1. amorphous Si$_{27}$Mg$_{6.3}$Al$_{6.3}$Y$_{5.4}$O$_{9.4}$N$_{45.7}$: ML-r²SCAN+rVV10 (remark: a learned potential made the glass) mean coordination of the cations 4.4